# Approximate values from a learned model for possibly hypothetical materials

ML-HSE06 run on CaTaNF4 [No. 15] finished: optical permittivity ε_opt = 2.7
ML-r2SCAN+U and HSE06 run on CoFeF6 [No. 2] finished: optical permittivity ε_opt = 2.7
ML-HSE06, on the structure from rev-vdW-DF2 run on SnS [Cmcm] finished: optical dielectric constant ε∞ calculated with HSE06 = 14
ML-HSE06 run on Ba8Cu6IBrO15 [No. 2] finished: optical permittivity ε_opt = 4.9